# Properties predicted by machine learning

At the ML-DFT-r2SCAN level, the GaP(001)–Ti₂Cu₃ interface shows a specific interfacial energy of -0.5 J/m².

According to ML-HSE06 + spin-orbit coupling, the In₀.₁₈₇₅Al₀.₇₅Ga₀.₀₆₂₅As–Hg₀.₀₆₂₅Zn₀.₁₈₇₅Cd₀.₇₅S heterointerface on GaAs(001) (remark: this method failed a lab check) has a conduction band discontinuity ΔEc (positive if higher in Hg₀.₀₆₂₅Zn₀.₁₈₇₅Cd₀.₇₅S) of -0.9 eV.

At the ML-DD-RSH-CAM level, the chromium vacancy in RbCr₅S₈ in C2/m, #12 (remark: further charges may be stable) shows a (-/0) defect level above the top of the valence band of 0.8 eV.

According to ML-DFT-r2SCAN, an In₄SiNi₂Ag₉(331) slab in F4̄3m, #216 has a work function of 4.3 eV.

At the ML-DFT-r2SCAN level, the neutral boron vacancy in LaCo₃SiB in P6/mmm, #191 (B-rich) shows an energy of formation of 1.8 eV.

According to ML-r2SCAN+rVV10, Ca3MgSnTe5 in P4/nmm has a Tr(κL)/3 of the isotopically pure material at 300 K (BTE, r2SCAN functional) of 2.4 W/mK.

According to ML-r2SCAN+rVV10 with HSE06 band edges, the cubic CeO₂(110)/cubic SrO(100) interface, lattice match 2 has a valence band discontinuity ΔEv (positive if higher in CeO₂) of -0.6 eV.

At the ML-r2SCAN+rVV10 with HSE06 band edges level, the orthorhombic Ba₃P₄(010)/cubic Ge(100) interface shows a valence band discontinuity ΔEv (positive if higher in Ba₃P₄) of -0.6 eV.